Estimated by a model fitted to DFT

Compound	Functional	Remark	Work of separation [J/m2]
bcc W(110) covered by WC(11-20)	ML-estimated r2SCAN+rVV10	-	5.6
Sr2NBr(0001) covered by ScAl3C3(0001)	ML-estimated r2SCAN+rVV10	-	0.7
Co2Si(101) covered by FePt(100)	ML-estimated r2SCAN+rVV10	-	4.8
Nb3Se4(11-20) covered by PdSi(011)	ML-estimated r2SCAN+rVV10	-	1
ZnAl2O4(111) covered by CaSnF6(01-12)	ML-estimated r2SCAN+rVV10	-	2.1
PtIn2(110) covered by TaB2(10-12)	ML-estimated r2SCAN+rVV10	-	2.6
NiCl2(0001) covered by PdAs2(100)	ML-estimated r2SCAN+rVV10	this method failed a lab check: work of separation	0.3
In4Se3(010) covered by PtP2(100)	ML-estimated r2SCAN+rVV10	-	0.7
Pb3O4(110) covered by Ni5Ge3(100)	ML-estimated r2SCAN+rVV10	this method failed a lab check: work of separation	1.2
Cu2CdSnS4(001) covered by SrNbO3(010)	ML-estimated r2SCAN+rVV10	this method failed a lab check: work of separation	1.8
Ag3PS4(100) covered by Y2Si2O7(110)	ML-estimated r2SCAN+rVV10	-	0.6
P-3m1 SiTe2(10-10) on Fm-3m PmPo(100)	ML-estimated r2SCAN+rVV10	-	1.1
Fd-3m YIr2(100) on I4/mmm Sr4As2O(001)	ML-estimated r2SCAN+rVV10	this method failed a lab check: work of separation	1.7
Hf(0001) on HfGeO4(001) (scheelite structure)	ML-estimated r2SCAN+rVV10	this method failed a lab check: a work of adhesion's change between two substrates	3.6
Cmcm ScSi(010) on R-3c Al2O3(0001)	ML-estimated r2SCAN+rVV10	this method failed a lab check: work of separation	1.9
Pm-3m Fe4N(110) on P4/mbm Mo3B2(110)	ML-estimated r2SCAN+rVV10	-	5.3
TmIn3(110) covered by Ta2C(0001)	ML-estimated r2SCAN+rVV10	-	3.1
Cu3Au(111) covered by bcc W(110)	ML-estimated r2SCAN+rVV10	-	4
LiZnP(110) covered by Cu3TaTe4(100)	ML-estimated r2SCAN+rVV10	-	0.7
ScRh3(100) covered by NiAl(110)	ML-estimated r2SCAN+rVV10	-	4.3
IrO2(101) covered by TiB2(0001)	ML-estimated r2SCAN+rVV10	-	6.8
I4/m Ti5Se4(110) on Fm-3m Xe(100)	ML-estimated r2SCAN+rVV10	this method failed a lab check: work of separation	0.2
KSmS2(10-14) covered by TiB2(10-12)	ML-estimated r2SCAN+rVV10	this method failed a lab check: work of separation	1.6
I4/mmm In(101) on F-43m BAs(111)A	ML-estimated r2SCAN+rVV10	this method failed a lab check: work of separation	1.6
NaLuS2(10-14) covered by Ir(100)	ML-estimated r2SCAN+rVV10	this method failed a lab check: work of separation	1.8
K2Pt(110) covered by SrMg(100)	ML-estimated r2SCAN+rVV10	this method failed a lab check: work of separation	1.3
Pnnm CaBr2(110) on Fm-3m CeO2(110)	ML-estimated r2SCAN+rVV10	-	0.3
SrGa4O7(001) covered by CoGa(110)	ML-estimated r2SCAN+rVV10	this method failed a lab check: work of separation	1.4
Pm-3m TmAu(110) on Fm-3m NaH(100)	ML-estimated r2SCAN+rVV10	this method failed a lab check: work of separation	0.8
Mg(0001) covered by ThTe(110)	ML-estimated r2SCAN+rVV10	-	1.2
Pnma SrRuO3(100) on Pm-3m LaCd(110)	ML-estimated r2SCAN+rVV10	-	3.7
LiOH(001) covered by MgAl2O4(100)	ML-estimated r2SCAN+rVV10	-	0.3